Estimates, from a fitted model

# ML-estimated thermal conductivity [W m⁻¹ K⁻¹]; ML-estimated formation enthalpy [eV/atom]; ML-estimated highest phonon frequency [cm⁻¹]; ML-estimated bulk modulus [GPa]; ML-estimated mean atomic volume [Å³]
Cu₇B₅AuO₁₆: 3.88, -1.54, 1309, 77, 10.69
Ho₂NiSe₄ [C2/m]: 1.37, -1.54, 230, 64, 22.8
ScSiCuO: 20.9, -1.68, 509, 139, 13.19
ZrRhAs: 6.2, -1.13, 269, 175, 16.34
Zr₀.₈Si₀.₂ClO₀.₄₃: 2.17, -2.29, 614, 51, 20.1
K0.8Rb0.2Ag3Se2: 0.324, -0.50, 195, 36.0, 24.4
NiGeAs₂ [I-42d]: 14.7, -0.20, 283, 95, 17.90
RbTeAg: 1.03, -0.70, 132, 24.5, 33.2
Re₃S₄I [P-1]: 2.40, -0.54, 474, 22.3, 23.2
RbAu₂Cl₇: 0.76, -0.75, 375, 12.8, 27.9
YBi0.03Ge1.97: 11.7, -0.67, 236, 77, 20.7
PbFeC₃O₆F₇: 1.79, -1.77, 1495, 29.3, 13.57
CrCoSe₂: 2.31, -0.53, 298, 68, 17.22
CaEr₂H₈: 3.62, -0.63, 1446, 71, 10.11
Be₂SO₂: 10.1, -2.20, 1024, 82, 11.48
Cr₂NiSe₃.₃S₀.₇: 1.65, -0.65, 325, 69, 17.62
Zn₃Si₂Se₆: 2.58, -0.71, 490, 40.7, 23.5
NaCl0.75F0.25: 4.79, -2.29, 227, 29.2, 20.0
CuSbHgS: 1.35, -0.19, 279, 57, 22.3
Al0.72B0.28N: 19.3, -1.46, 983, 228, 9.38
BaAl₂SnSe₆: 0.58, -1.16, 396, 31.4, 27.7
FeTe₁.₉S₀.₁: 2.78, -0.20, 302, 91, 20.9
BeGeSb₂: 21.5, 0.00, 498, 61, 24.8
Cd₀.₇₉Ba₀.₂₁F₂: 1.38, -2.81, 410, 78, 14.08